# Properties predicted by machine learning for possibly hypothetical materials (not simulated directly)

At the ML-r2SCAN+U level, Fe and Cu on each other's sites in CuFeTi2O6 (P1) (charge: 0) shows a close anti-site pair energy of -0.17 eV.
According to ML-r2SCAN meta-GGA, Na2GeOS2 (Cmc21) has an ε_∞ of 3.42.
According to ML-r2SCAN+rVV10 with HSE06 band edges, the Ag₂SiS₃(10-1) [P2₁/c]/BaCu₂Se₂(101) [Pnma] interface has a valence band offset of Ag₂SiS₃ with respect to BaCu₂Se₂ of -1.09 eV.
According to an ML model of a dielectric-dependent hybrid + SOC, β-Al0.5In0.5GaO3/β-In0.25Ga1.75O3 on β-AlGaO3(010) (remark: this method failed a lab check) has a conduction band offset of β-In₀.₂₅Ga₁.₇₅O₃ with respect to β-Al₀.₅In₀.₅GaO₃ of -0.09 eV.